A fitted model's guesses for real and hypothetical materials (not simulated directly).

[ML-DFT (r2SCAN)] Tl2Al2O(OH)6 [Aea2]: electron effective mass = 0.8 m_e
[ML-DFT (r2SCAN)] Tl2Zn6GaGe6 [P-31m]: estimated VBM–CBM gap = 0.0 eV
[ML-r²SCAN+U and HSE06] orthorhombic BaLa₂VO₅ (barium lanthanum vanadium oxide) [#71]: εs = 26
[ML-DFT (r2SCAN)] InF2 [C2/c], at 300 K: phonon thermal conductivity of the isotopically pure crystal = 1.1 W/m·K